Formula; Space group; Method; Hole mass [m0]
Al4AsGaGeSe4; P-1; ML-r2SCAN+rVV10; 0.81
YNMO; C2/m; ML-r2SCAN+U; 1.23
Cl4K3Tl; I4/mmm; ML-r2SCAN+rVV10; 0.62
Fe2MgO6; C2/m; ML-r2SCAN+U; 3.3